AuIn2/silicon(111), with Ga segregation / ML-r2SCAN / energy per unit interface area: 0.7 J/m2
LaNi3/gallium arsenide (001) / ML-r2SCAN / energy per unit interface area: -1.2 J/m2
cobalt monosilicide/InAlAs2(001) / ML-r2SCAN / energy per unit interface area: 1.8 J/m2
platinum/indium phosphide (110) / ML-r2SCAN / energy per unit interface area: -1.2 J/m2
nickel disilicide/β-Ga2O3(-201) / ML-r2SCAN / energy per unit interface area: -0.3 J/m2
hafnium digermanide/AlGaAs2(110) / ML-r2SCAN / energy per unit interface area: 0.7 J/m2
RhSb/cadmium telluride (110) / ML-r2SCAN / energy per unit interface area: 0.8 J/m2
Ni3Sn4 on Si(001) / ML-r2SCAN / energy per unit interface area: 0.7 J/m2
TaNi2/zinc sulfide (001) / ML-r2SCAN / energy per unit interface area: 1.1 J/m2
TaPt3/gallium phosphide (001) / ML-r2SCAN / energy per unit interface area: 1.0 J/m2
Nb6C5/zinc selenide (110) / ML-r2SCAN / energy per unit interface area: 1.1 J/m2
VPt3/InGaAs2(001) / ML-r2SCAN / energy per unit interface area: 0.6 J/m2
palladium monotelluride/InAlAs2(110) / ML-r2SCAN / energy per unit interface area: 0.5 J/m2
indium triphosphide/gallium nitride (10-10) / ML-r2SCAN / energy per unit interface area: 1.5 J/m2
tetraberyllium boride/SiGe(110) / ML-r2SCAN / energy per unit interface area: 1.4 J/m2
lanthanum hexaboride/cadmium sulfide (000-1) / ML-r2SCAN / energy per unit interface area: 0.0 J/m2